Within ML-DD-RSH-CAM with spin-orbit coupling, orthorhombic Ca3Zr3Fe2IrO18 (space group Pmn21, no. 31) is found to have an estimated E_gap of 2.40 eV.
Within ML-HSE06, monoclinic C4H12AlLi (space group P21/c, no. 14) is found to have an estimated E_gap of 6.45 eV.
Within ML-HSE06, PbIn16Se7S16 (space group C2) is found to have an estimated E_gap of 1.95 eV.
trigonal Ba2AuScO4 (space group P-3m1, no. 164) was studied in ML-HSEsol, where its estimated E_gap equals 3.20 eV.
Fr2ZrI6 (space group Fm-3m) was studied in ML-HSE06, where its estimated E_gap equals 2.67 eV.
Within ML-HSE06, monoclinic RbAlAs (space group C2/m, no. 12) is found to have an estimated E_gap of 1.03 eV.
monoclinic Ag2ZrP6 (space group C2, no. 5) was studied in ML-HSE06, where its estimated E_gap equals 0.65 eV.
Within ML-GW (G0W0@r²SCAN), MnCuRu2Cl6F6 (space group P-1) is found to have an estimated E_gap of 1.45 eV.
monoclinic ordered Cd1.5Zn3.5Cl8 (space group Pm, no. 6) was studied in ML-HSE06, where its estimated E_gap equals 3.08 eV.
Within ML-HSE06, trigonal MgBe2(PO4)2 (space group P-3c1, no. 165) is found to have an estimated E_gap of 7.86 eV.
Within ML-HSE06, Cd2BeTe3 (space group P42/mnm) is found to have an estimated E_gap of 2.25 eV.
tetragonal Pr2MgO4 (space group I4/mmm, no. 139) was studied in ML-HSE06 (remark: 4f levels left out), where its estimated E_gap equals 3.57 eV.
Within ML-HSE06, monoclinic AgSbS2 (space group P21/c, no. 14) is found to have an estimated E_gap of 1.94 eV.
Within ML-HSE06, orthorhombic C10H6F3LiN6 (space group C222, no. 21) is found to have an estimated E_gap of 5.06 eV.
Within ML-HSE06, tetragonal Sc2TiTaVS (space group P4/nmm, no. 129) is found to have an estimated E_gap of 0.00 eV.
Within ML-HSE06, tetragonal AgCdBeInTe4 (space group I-4, no. 82) is found to have an estimated E_gap of 1.71 eV.